| Formula | Symmetry | Theory | Plasma frequency [eV] |
|---|---|---|---|
| monoclinic nickel indium zirconium telluride NiInZrTe3 | P2_1/m, No. 11 | ML-r²SCAN+rVV10 | 1.84 |
| cubic Hf5Mg9In10Fe6C10 | Fm-3m, No. 225 | ML-r²SCAN | 1.99 |
| hexagonal Au-Bi compound Au2Bi3 | P6_3/mmc, No. 194 | ML-r²SCAN | 5.82 |
| BaCo2Ga5 | Amm2 | ML-r²SCAN | 2.57 |